| Formula | Space group | Theory | Bulk modulus [GPa] |
|---|---|---|---|
| Sr2LaScCu4 | Pmm2 | ML-r²SCAN | 38.1 |
| N2Ni2Si | Cmcm | ML-GGA-PBEsol | 210 |
| SrTiGa | P4/nmm | ML-r²SCAN | 40.9 |
| Sc7Sn3S | P4/nmm | ML-r²SCAN | 76 |